non-crystalline W-Zr-Co (16 at.% Zr and 11 at.% Co, balance W)
functional: ML-r2SCAN
remark: a learned potential made the glass
density ρ: 15.4 g/cm³

CeInPt<sub>2</sub> (Fm-3m, #225)
functional: ML-r2SCAN
intraband plasma frequency: 4.6 eV

β-Ga<sub>2</sub>O<sub>3</sub>/β-AlGaO<sub>3</sub> heterojunction grown on β-In<sub>0.5</sub>Ga<sub>1.5</sub>O<sub>3</sub>(010)
functional: an ML model of a dielectric-dependent hybrid with spin–orbit coupling
remark: this method failed a lab check
valence band offset of the first layer with respect to the second layer: 0.0 eV

Sr2TiO4 (I4/mmm), Be on Sr's site
functional: ML-r2SCAN with HSE06 band edges
remark: further charges may be stable
acceptor level (0/-1) above E<sub>v</sub>: 3.7 eV

amorphous Fe59B35Zr6
functional: ML-r2SCAN
remark: a learned potential made the glass; the modulus is about 15% above a fully relaxed glass's
E: 203 GPa

(100) Ra<sub>3</sub>Al<sub>3</sub>N<sub>5</sub> surface (C2/c, #15), from the bulk band edges
functional: ML-HSE06
IP: 2.0 eV

ZrGeO4 (I41/a), Ta on Zr's site, in the growth that favours it most
functional: ML-r2SCAN with HSE06 band edges
remark: further charges may be stable
defect formation energy with E<sub>F</sub> halfway between the VBM and CBM: 0.2 eV

Nb<sub>3</sub>Au<sub>2</sub>/AlN(0001) interface
functional: ML-r2SCAN
interfacial energy: 2.1 J m-2